These notes report only estimates from a machine-learned model of what the named methods would give, not calculations or measurements. Some random noise has been added.

The table lists the estimated r2SCAN+rVV10 relaxed work of adhesion for an interface holding 7.8 atoms/nm² of Ti between Nb (110) and N-terminated ε-Fe2N-structured Ta₂N (1̄21̄1) (remark: this method has passed no lab check, and failed one on pairs that react) as about 3.9 J/m^2.
Result for a calcium monovacancy complexed with an interstitial cobalt atom in cubic calcium fluoride, estimated DFT-HSE06 level, binding energy for neutral pair from neutral constituents (energy released on pairing): about 9.5 eV.
The estimated DFT-HSE06 data give the E_bind (neutral pair from neutral constituents, energy cost of separating the pair) for a nearest-neighbor Sc(Ge)–Ru(i) pair in zinc-blende Si0.5Ge0.5 (F-43m, #216, ordered alloy) as 2.2 eV.
Evaluating the interfacial work of separation for an interface holding C impurities at 7.3e14 cm⁻² between Rh (111) and Ga₂O₃ (010) (β-gallia type) (remark: this method failed a lab check: a work of adhesion's change between two substrates) with estimated r2SCAN+rVV10 gives 1.78 J/m^2.
Question: For substitutional B on the Ge site sitting between the TaGe₂ film and the Ge (111) surface (remark: an idealized interface), what is the segregation energy (best interface site versus semiconductor bulk, negative values favour pile-up) in estimated DFT-r2SCAN? Answer: -0.08 eV.
We report the estimated DFT-HSE06 binding energy (positive if they attract) (between neutral defects) for an interstitial Au atom complexed with an interstitial Li atom in IGZO (P2/m, ordered alloy structure) as 1.6 eV.
Next is the interface between K (110) and tungsten carbide-structured MoC (101̄1) containing C impurities at 7.5e14 cm⁻² (remark: not checked against measurements), where estimated DFT-r2SCAN puts the separation energy per unit area (after relaxation, impurity kept on the side that minimizes the energy) at about 1.02 J/m^2.
Estimated DFT-HSE06 puts the attachment energy (one extra neutral interstitial joining a neutral cluster, positive if bound) for a vacancy decorated with one Be on adjacent substitutional sites in diamond-cubic Ge (Fd-3m) after capturing the O_i defect at 2.5 eV.
The predicted relaxed film-substrate work of separation for Co (0001) in contact with B-type pentoxide-structured Ta₂O₅ (100) across an interface containing Cl at a dose of 6.2e14 cm^-2 (remark: not checked against measurements), using estimated DFT-r2SCAN, is about 0.1 J/m^2.
For a system consisting of the Zn interstitial placed at the Ni₃Si (Cu3Au type)-on-Ge (110) interface (remark: an idealized interface), the estimated DFT-r2SCAN segregation energy (minimum dopant energy over interface sites minus its energy within the semiconductor) is -2.65 eV.
